Approximate values from a learned model for possibly hypothetical materials (not calculations).

crystal	symmetry	functional	remark	result
GaAs₁₋ₓSbₓ (x = 0.5)/Hg₀.₅₆₂₅Zn₀.₂₅Mg₀.₁₈₇₅S heterojunction, (001) orientation, at the in-plane lattice constant of Hg₀.₃₇₅Mg₀.₆₂₅S	-	ML-HSE06 with spin–orbit coupling	this method failed a lab check	CBO (second layer relative to the first layer) -0.8 eV
In₅Se₈	P4̄2m, #111	ML-r2SCAN+rVV10	-	estimated bandgap 0.0 eV
glassy Si₂₂.₄Sr₁₀.₂Al₈.₁O₄₃.₉N₁₅.₄	-	an ML model of a learned potential	-	mass density ρm 3.2 g/cc
a-HfSiO₄–crystalline Pt₃Ir interface	-	ML-DFT (r2SCAN)	a learned potential made the glass	work of separation with slabs frozen at the interface geometry 0.8 J/m2
CaPd₅C₃	Fmmm, #69	ML-DFT (r2SCAN)	without LO-TO splitting	highest Γ-point phonon frequency 996 1/cm
amorphous Si45La44B11 oxide	-	ML-r2SCAN+rVV10	a learned potential made the glass	E 72 GPa
R-3 ZnTiO3(0001) on P4/mmm NbRu(101)	-	ML-r2SCAN+rVV10	this method failed a lab check	W_sep 2.3 J/m2
Ta on top of AlN(0001)	-	ML-r2SCAN with HSE06 band edges	this method failed a lab check	barrier height ΦBn 2.8 eV